YPd2In (space group Fm-3m) was studied in ML-r2SCAN, where its largest phonon band gap equals 10 1/cm.
Cd16Te9Se3S4 (space group No. 1) was studied in ML-r2SCAN, where its largest phonon band gap equals 41 1/cm.
Within ML-r2SCAN, Y2V3Ge4 (space group P21/c) is found to have a largest phonon band gap of 0 1/cm.
Within ML-r2SCAN, Tl2InCu3Rh3O12 (space group Pbca) is found to have a largest phonon band gap of 7 1/cm.